ML estimates for known or invented materials (not first-principles results).

When CsMnP2S7 (C2) is calculated with ML-r2SCAN meta-GGA, the log moment slope with log volume is 0.1.
When β-HgCrO4 is calculated with ML-r²SCAN+U, the log moment slope with log volume is 0.1.
When Mn3Pd (Cmcm) is calculated with ML-r2SCAN meta-GGA, the log moment slope with log volume is 0.5.
We ran ML-r2SCAN meta-GGA on YMnNi2 (P-42_1m) and found that its log moment slope with log volume is 0.6.
When Mg19Al2V6O28 (R3) is calculated with ML-r²SCAN+U, the log moment slope with log volume is 0.2.
We ran ML-r2SCAN meta-GGA on Sc3BaMn8 (P1) and found that its log moment slope with log volume is 0.7.
We ran ML-r2SCAN meta-GGA on MoCoPt6 (P4/mmm) and found that its log moment slope with log volume is 0.5.
We ran ML-r2SCAN meta-GGA on Ca3Ga3CuPd3 (C2/m) and found that its log moment slope with log volume is 0.4.
When Ba2Fe3Ni9PbO24 (P1) is calculated with ML-r²SCAN+U, the log moment slope with log volume is 0.2.
We ran ML-r2SCAN meta-GGA on Ta2Nb8CoMoN11 (Pmmm) and found that its log moment slope with log volume is 1.2.
We ran ML-r2SCAN meta-GGA on GdSiOs3F6 (Pmmm) and found that its log moment slope with log volume is 0.0.
When MnAlSi2 (Fm-3m) is calculated with ML-r2SCAN meta-GGA, the log moment slope with log volume is 4.9.
When FeNi2AgCo (P2/m) is calculated with ML-r2SCAN meta-GGA, the log moment slope with log volume is 0.5.
We ran ML-r2SCAN meta-GGA on Sr2CoSn4 (Amm2) and found that its log moment slope with log volume is 1.7.
When MgFeTaO6 (P-31c) is calculated with ML-r²SCAN+U, the log moment slope with log volume is 0.4.
When Ru3SeS5 (P3_1) is calculated with ML-r2SCAN meta-GGA, the log moment slope with log volume is 2.3.